Machine-learning estimates, not calculations

When rhombohedral NaInS$_{2}$(10$\bar{1}$4) covered by bcc Cs(100) is calculated with ML-estimated r2SCAN+rVV10 (remark: this method failed a lab check: work of separation), the work of separation W$_{sep}$ is 0.63 J/m2.

We ran ML-estimated r2SCAN+rVV10 on tetragonal Dy$_{2}$O$_{2}$Te(103) covered by orthorhombic SrHfO$_{3}$(101) and found that its work of separation W$_{sep}$ is 1.45 J/m2.